A fitted model's guesses for real and hypothetical materials (not simulated directly)

Task: estimate the ML-r2SCAN, against HSE06's band edges result for a hydrogen interstitial defect in calcium fluoride (No. 62).
Answer: energy separation between the deepest defect level and the nearest band edge 3.57 eV

Task: estimate the ML-r2SCAN+rVV10 shifted to the HSE06 gap result for cadmium zinc selenide (CdZn2Se3) (No. 9).
Answer: n at 589 nm 2.71

Task: estimate the ML-r²SCAN result for intermetallic V3MoMn2 (No. 123).
Answer: compressional wave velocity 5.87 km/s

Task: estimate the ML-r2SCAN+rVV10 result for amorphous Y83Si17 oxynitride with 80% N (remark: a learned potential made the glass).
Answer: mean coordination of the cations 5.19

Q: What does ML-r²SCAN give for intermetallic Zr3Ga2Ag23 (No. 123)?
A: The plasmonic figure of merit −ε′/ε″ at 633 nm is 0.69.

Task: estimate the ML-r²SCAN result for intermetallic MoNi6Al (No. 123).
Answer: Poisson's ratio 0.304

Q: What does ML-r²SCAN give for vanadium nickel arsenide (VNi2As3) (No. 26)?
A: The elastic stiffness C66 is 73.8 GPa.

Q: What does ML-r²SCAN give for SrPdF4 (I4/mcm)?
A: The vibrational Helmholtz energy A_vib at 298 K is 5 meV/atom.

Task: estimate the ML-r2SCAN+rVV10 result for La3As2Te (P-3m1).
Answer: elastic stiffness C44 58.8 GPa

Q: What does ML-DD-r2SCANH with spin-orbit coupling give for silver aluminum tin selenide (AgAlSnSe4) (No. 148)?
A: The bandgap difference (lowest direct − fundamental, DD-r2SCANH) is 0.009 eV.

Q: What does ML-r²SCAN give for LaMgSm2Ge (Imm2)?
A: The Re(ε) at 633 nm is -0.6.

Q: What does ML-r²SCAN give for BaLaPt10 (Pmmm)?
A: The unscreened free-carrier plasma energy ħω_p is 4.68 eV.